None of the values below was calculated or measured; each is a machine-learned estimate of what the named method would yield. Some random noise has been added.

In this work, the dopant segregation energy (best interface site relative to the semiconductor interior, negative if the interface is preferred) for an interstitial Pd atom at the Si(001) face beneath a layer of Ti3Sb (relaxed from COD 1531827) (remark: an idealized interface) at the ML-predicted r2SCAN level is about -1.7 eV.
We report the ML-predicted HSE06 pairwise binding energy for one Cu atom in place of a host Zr atom and a vacancy left by a missing O atom on neighbouring sites in ZrO2 (remark: all defects neutral) as about 5.4 eV.
The interfacial segregation energy (energy at the preferred interface site, taking the semiconductor interior as zero) for substitutional Sn on the Si site at the junction of Cd and Si(001) (remark: an idealized interface), according to ML-predicted r2SCAN, is about -0.58 eV.
Turning to the Sb_As substitutional defect with the Mo interstitial as its nearest neighbour in AlAs (F-43m), the ML-predicted HSE06 defect binding energy (pair and separate parts all uncharged, positive means bound) amounts to 0.2 eV.
